{"compound": "TlAgUS₄", "space_group": "Cm", "method": "ML-r2SCAN+rVV10", "estimated band gap with spin-orbit coupling [eV]": 0.4}
{"compound": "Mg₄AuZn₂", "space_group": "I4/mmm", "method": "ML-DFT (r2SCAN)", "estimated band gap with spin-orbit coupling [eV]": 0.0}
{"compound": "Sr2YScAg2Te6", "space_group": "C2/m", "method": "ML-r2SCAN+rVV10", "estimated band gap with spin-orbit coupling [eV]": 0.5}
{"compound": "Bi8MnFe4Sc2GaO24", "space_group": "Cc", "method": "ML-hybrid DFT (HSE06)", "estimated band gap with spin-orbit coupling [eV]": 2.6}
{"compound": "Tl16H14N4OV", "space_group": "P-1", "method": "ML-hybrid DFT (HSE06)", "estimated band gap with spin-orbit coupling [eV]": 0.6}
{"compound": "Hf₃Ir₂PdAl₃", "space_group": "P-62m", "method": "ML-DFT (r2SCAN)", "estimated band gap with spin-orbit coupling [eV]": 0.0}
{"compound": "Li4TiO4", "space_group": "Cmcm", "method": "ML-hybrid DFT (HSE06)", "estimated band gap with spin-orbit coupling [eV]": 6.4}
{"compound": "Ag3Y3ZrSe8", "space_group": "R-3m", "method": "ML-r2SCAN+rVV10", "estimated band gap with spin-orbit coupling [eV]": 1.3}
{"compound": "CsGeI₂Br", "space_group": "Cm", "method": "ML-hybrid DFT (HSE06)", "estimated band gap with spin-orbit coupling [eV]": 0.9}
{"compound": "Nd₂Cu(SO₄)₂(TeO₃)₂", "space_group": "P-1", "method": "ML-DFT (r2SCAN)", "remark": "4f levels left out", "estimated band gap with spin-orbit coupling [eV]": 1.8}
{"compound": "Cu₈HgCd₁₅Se₁₆S₈", "space_group": "P1", "method": "ML-HSEsol", "estimated band gap with spin-orbit coupling [eV]": 0.3}
{"compound": "Sr₂Si", "space_group": "Pnma", "method": "ML-HSEsol", "estimated band gap with spin-orbit coupling [eV]": 0.8}
{"compound": "V2Co4Ir5Pt5", "space_group": "P4mm", "method": "ML-DFT (r2SCAN)", "estimated band gap with spin-orbit coupling [eV]": 0.0}
{"compound": "Sr2Zn3As", "space_group": "Fmmm", "method": "ML-DFT (r2SCAN)", "estimated band gap with spin-orbit coupling [eV]": 0.0}
{"compound": "Cs₃K₉Tl₈Br₂₀", "space_group": "Immm", "method": "ML-r2SCAN+rVV10", "estimated band gap with spin-orbit coupling [eV]": 3.0}
{"compound": "CsRaP", "space_group": "P4/nmm", "method": "ML-LAK", "estimated band gap with spin-orbit coupling [eV]": 1.0}